README: all listed values are machine-learned estimates of what the stated method would give and should not be cited as calculations or measurements. Some random noise has been added.

If you need the pair stabilization energy (energy saved by combining two neutral defects into a neutral complex) for a pair of adjacent defects in silicon comprising Br at a site normally held by Si and Sn occupying one Si site, surrogate HSE06 gives 0.7 eV.
According to surrogate HSE06, the binding energy (drop in energy from two distant neutral defects to one neutral pair) for an extra Co atom between lattice sites adjacent to Mo on the Al sublattice in AlAs equals 1.3 eV.
With surrogate HSE06, the binding energy for the 1NN complex of Te at a site normally held by F with a single Li interstitial in CaF2 (remark: all defects neutral) is 4.6 eV.
We report the surrogate r2SCAN+rVV10 relaxed separation work for Ga(010) on MgF2(100) (rutile structure) with 1.4e15 atoms/cm² of H between them (remark: this method failed a lab check: a work of adhesion's change between two substrates) as 0.4 J/m2.
With exchange and correlation described by surrogate HSE06, the interstitial-to-cluster binding energy for a dopant-vacancy complex of composition C3V in Ge with one Ag atom in an interstitial position attached (remark: all defects neutral) is 4.4 eV.
Evaluating the segregation energy for a single N atom replacing Si at the interface of ZrMo2 on SiGe(001) (remark: an idealized interface) with surrogate r2SCAN gives -3.1 eV.
Our surrogate r2SCAN estimate of the relaxed interfacial work of separation for the Cd(0001)/CaO(110) (rock salt structure) interface after the addition of 12.4 Si atoms per square nanometre (remark: not checked against measurements) is about 0.77 J/m².
For the relaxed interfacial work of separation of Al(111)/Nb-ended NbB2(0001) (aluminium diboride structure) with O at 0.44 monolayer coverage between film and substrate (remark: not checked against measurements), surrogate r2SCAN yields 1.6 J/m².
With the surrogate HSE06 functional, the capture energy (drop in energy on adding one neutral interstitial to the neutral cluster) for Zr at an interstitial site held at a complex of one vacancy and three Sb on adjoining lattice sites in germanium works out to 2.15 eV.
In surrogate HSE06, the neutral-state binding energy associated with a complex of an interstitial C atom and a single Ge atom replacing Mo at nearest-neighbour separation in bulk 2H-MoS2 is 2.28 eV.
Note on substitutional Ni on the Sr site and a single Ta atom replacing Ti on neighbouring sites in tetragonal SrTiO3: binding energy (drop in energy from two distant neutral defects to one neutral pair) with surrogate HSE06 is 0.3 eV.
Checked the surrogate HSE06 neutral binding energy (referenced to the two isolated neutral defects, positive if pairing is favoured) for the Br-on-Ge substitution adjacent to Zr on the Ge sublattice in SiGe (F-43m) and got 1.15 eV.
For reference, the surrogate r2SCAN interface segregation energy for an extra F atom between lattice sites at the Ge(110) face beneath a layer of LaGe (remark: an idealized interface) is about -2.94 eV.
According to surrogate r2SCAN+rVV10, the film-substrate work of separation (including relaxation, with the impurity remaining on the surface where it is more stable) for CrB-type VB(101) coated with NiAl(110), with a sheet density of 4.4e14 F atoms per cm² at the boundary (remark: this method has passed no lab check, and failed one on pairs that react) equals about 2.2 J/m².
System: the Cl_i defect immediately neighbouring Ta at a site normally held by Ge in Ge; functional: surrogate HSE06; neutral binding energy (referenced to the two isolated neutral defects, positive if pairing is favoured): 1.6 eV.
